ML estimates (not simulated directly).

ML-r²SCAN predicts that V$_\text{Au}^{0}$ in KAg$_{3}$Au$_{2}$ [P6/mmm] (Au-rich) has a formation energy of 1.0 eV.
ML-r2SCAN+rVV10 gives V$_\text{Pd}^{0}$ in 1T-palladium ditelluride (Pd-rich) a formation energy of 1.9 eV.
ML-r²SCAN predicts that V$_\text{O}^{0}$ in KBiO$_{2}$ [Cmcm] (O-rich) has a formation energy of 3.3 eV.
ML-r²SCAN predicts that V$_\text{O}^{0}$ in Sr$_{2}$Sn$_{3}$O$_{8}$ [C2/m] (O-rich) has a formation energy of 4.4 eV.
ML-r²SCAN gives V$_\text{Tl}^{0}$ in AgTlZnSiSc$_{4}$ [I$\bar{4}$] (Tl-rich) a formation energy of 2.3 eV.
ML-r²SCAN gives V$_\text{O}^{0}$ in W$_{6}$O$_{13}$ [Fmmm] (O-rich) a formation energy of 5.3 eV.
ML-r2SCAN+U predicts that V$_\text{O}^{0}$ in CaFe$_{3}$O(PO$_{4}$)$_{3}$ [P2$_{1}$/m] (O-rich) has a formation energy of 3.4 eV.
ML-r2SCAN+rVV10 gives V$_\text{Zn}^{0}$ in Cs$_{10}$Zn$_{5}$MnTa$_{4}$Te$_{20}$ [Fdd2] (Zn-rich) a formation energy of 1.1 eV.
ML-HSE06 predicts that V$_\text{Se}^{0}$ in AgLaSe$_{2}$ [I$\bar{4}$2d] (Se-rich) has a formation energy of 2.9 eV.
ML-r²SCAN predicts that V$_\text{O}^{0}$ in Cu$_{2}$SiO$_{4}$ [P2$_{1}$/c] (O-rich) has a formation energy of 3.6 eV.
ML-r²SCAN predicts that a neutral Mg vacancy in Mg3Al11 [P213] (Mg-rich) has a formation energy of 0.6 eV.
ML-r²SCAN gives V$_\text{P}^{0}$ in Ta$_{2}$P [I4$_{1}$/amd] (P-rich) a formation energy of 3.3 eV.
ML-r2SCAN+U predicts that v$_\text{O}^{0}$ in Ta$_{2}$V$_{3}$Hg$_{2}$P$_{5}$O$_{27}$ [P2$_{1}$] (O-rich) has a formation energy of 1.4 eV.
ML-r²SCAN gives V$_\text{Zr}^{0}$ in Zr$_{7}$Fe$_{7}$Si$_{8}$B$_{8}$Ru$_{12}$ [P6/m] (Zr-rich) a formation energy of 4.0 eV.
ML-r2SCAN+rVV10 predicts that V$_\text{Te}^{0}$ in BaPb$_{3}$Te$_{4}$ [Cmmm] (Te-rich) has a formation energy of 2.7 eV.
ML-r²SCAN gives a neutral Fe vacancy in MnFe2Al2 [Cmmm] (Fe-rich) a formation energy of 1.1 eV.